| Formula | Space group | Method | Fermi velocity v$_{F}$ (rms) [×10⁵ m/s] |
|---|---|---|---|
| NiRu$_{3}$P$_{4}$ | Pm | ML-DFT-r2SCAN | 3.66 |
| TiPt8Cu2 | C2/m | ML-DFT-r2SCAN | 2.50 |
| La$_{2}$As | I4$_{1}$/amd | ML-DFT-r2SCAN | 2.98 |
| Sr$_{2}$La$_{8}$Zn$_{8}$Pd$_{4}$Pt | Cmcm | ML-DFT-r2SCAN | 2.88 |
| La$_{14}$V$_{3}$In$_{2}$Sn$_{2}$ | P4/mmm | ML-DFT-r2SCAN | 1.99 |
| Y4Zn2In | Cc | ML-DFT-r2SCAN | 1.94 |
| Y$_{2}$Ti$_{3}$Ni | R-3m | ML-DFT-r2SCAN | 1.96 |
| Mg$_{3}$Zr$_{4}$Sn | Im-3m | ML-DFT-r2SCAN | 3.32 |
| Mg$_{9}$Zr$_{4}$Zn$_{30}$Ag$_{2}$Pt | P-1 | ML-DFT-r2SCAN | 4.90 |
| Cu$_{2}$MgAl | Fm-3m | ML-DFT-r2SCAN | 12.8 |
| Zn$_{8}$Co | I4/mmm | ML-DFT-r2SCAN | 9.0 |
| Y$_{3}$Co$_{4}$Ge$_{2}$Si$_{2}$ | Immm | ML-DFT-r2SCAN | 2.63 |